Crystal & Symmetry & Functional & Remark & Result \\
\hline
Fe$_{2}$O(CuO$_{4}$) & I4$_{1}$/amd, #141 & ML-r2SCAN+U & without LO-TO splitting & highest zone-center phonon 713 cm⁻¹ \\
BaPdS$_{2}$ & Cmcm, #63 & ML-r2SCAN & - & predicted band gap 0.34 eV \\